| Compound | Symmetry | Functional | Theoretical density [g cm⁻³] |
|---|---|---|---|
| AgBr5EuRb2 | Cmc21, No. 36 | ML-r2SCAN+rVV10 | 4.57 |
| AgGaMg2Se4 | I-4, No. 82 | ML-HSE06 | 4.35 |